Estimates, from a fitted model

# ML-estimated bandgap [electronvolts]; ML-estimated Debye temperature [K]; ML-estimated modulus of compression [GPa]; ML-estimated energy of formation [eV/atom]; ML-estimated volume per atom [Å³ per atom]
cadmium mercury selenide Cd0.23Hg0.77Se (space group No. 216): 0.42, 150, 52, -0.32, 28.3
Ge0.99In0.01S: 1.59, 270, 35.7, -0.36, 20.8
Rb2SrSnS4: 3.18, 190, 22.7, -1.44, 29.4
CdMo5WBr6O15: 2.20, 210, 27.8, -1.67, 18.93
neodymium gallium oxide Nd2Ga4O9: 4.36, 500, 164, -2.80, 12.21
C2H5As0.3P0.7NF (space group No. 2): 4.82, 290, 13.8, -0.37, 9.86
Sb2Se2.7S0.3: 1.17, 180, 29.6, -0.26, 26.8
zinc magnesium gallium selenide Zn0.55Mg0.45Ga2Se4: 2.56, 250, 46.0, -0.88, 24.3
Ta6VSb3S25: 1.35, 210, 22.5, -0.69, 24.2
rubidium selenide RbSe3: 1.61, 150, 14.3, -0.57, 31.5
Na2Mo2O7: 3.50, 340, 42.5, -2.10, 14.08
Na7Re2Ge3SbO19: 3.35, 350, 50.0, -1.93, 13.36
BeGeP2: 1.83, 550, 93, -0.36, 17.40
K3In3Ge5Se16: 2.17, 170, 21.6, -0.67, 28.5
KNd(MoSe4)2: 1.33, 160, 24.3, -0.86, 27.8
neodymium iron sulfide NdFeS3: 0.72, 310, 79, -1.50, 19.64
potassium ytterbium silver selenide KYb2Ag3Se5: 1.19, 180, 48.3, -1.15, 24.4
Al0.47Cd0.9Sb0.1Te0.53: 1.48, 180, 41.9, -0.35, 27.9
CsLa0.4Pr0.6GeS4: 3.20, 200, 25.7, -1.53, 28.1
MnNdSe2Cl (space group No. 62): 2.04, 220, 52, -1.75, 24.0
KSbTe2: 0.50, 160, 24.1, -0.56, 35.5
S0.94Se0.06: 2.52, 180, 10.2, -0.02, 25.8
LiB9Pb0.85Sr0.15O15: 4.88, 530, 69, -2.56, 10.42
Tb6Zn(SiSe7)2: 2.06, 240, 63, -1.60, 23.8